None of the values below was calculated or measured; each is a machine-learned estimate of what the named method would yield. Some random noise has been added.

Going by surrogate r²SCAN, the work of adhesion (energy per area to part the interface into relaxed surfaces, leaving the impurity where the energy is lower) for the In(101)/LiNbO3(11-20) boundary decorated with 1/4 ML of F (remark: not checked against measurements) should be about 0.93 J/m².
For a system consisting of the In(101)/HfSiO4(101) interface after the addition of 1.1e15 Cl atoms per square centimetre (remark: not checked against measurements), the surrogate r²SCAN relaxed work of separation (cost per unit area of detaching the film, with the impurity on the more favourable face) is about 0.63 J/m².
Going by surrogate r2SCAN+rVV10, the relaxed work of separation (impurity left on the energetically preferred surface) for the NiAl(110)/HfSi2(101) boundary decorated with 6.7 atoms of F per square nanometre (remark: this method has passed no lab check, and failed one on pairs that react) should be 1.2 J/m².
The surrogate r2SCAN+rVV10 relaxed work of adhesion for the RuAl(110)-on-β-gallia-type Al2O3(100) interface carrying P at 5.1 atoms per nm² (remark: this method failed a lab check: a work of adhesion's change between two substrates) is 0.29 J/m².
In the surrogate r2SCAN+rVV10 description of Ru(0001) on MgO(001) with N impurities at 2.3e14 cm⁻² trapped beneath the film (remark: this method failed a lab check: a work of adhesion's change between two substrates), the relaxed work of separation is 0.88 J/m².
For the relaxed interfacial work of separation of CuZn(110) on CoSi(110) with 9.2 O atoms per square nanometre where the two meet (remark: this method has passed no lab check, and failed one on pairs that react), surrogate r2SCAN+rVV10 yields 1.59 J/m².
For the Sn(100)/Ni2Si(210) stack with an amount of B equivalent to 3/4 ML between the layers (remark: not checked against measurements), we find the surrogate r²SCAN impurity-modified work of separation to be 1.2 J/m².
Within the surrogate r2SCAN+rVV10 approximation, the interfacial work of separation (both surfaces relaxed, impurity retained by the one that binds it more strongly) for ThO2(111) coated with Rh(111), with 9.2 atoms of C per square nanometre at the boundary (remark: this method failed a lab check: a work of adhesion's change between two substrates) takes the value about 1.7 J/m².
What does surrogate r²SCAN give for the impurity-modified work of separation of the CoAl(110)/MoB2(01-12) interface after the addition of 13.9 atoms of B per square nanometre (remark: not checked against measurements)? 3.72 J/m².
Modelling RuAl(110) on WB(112) with 1.2e15 Cl atoms per square centimetre where the two meet (remark: not checked against measurements) with surrogate r²SCAN, one finds that the work of separation is 0.90 J/m².
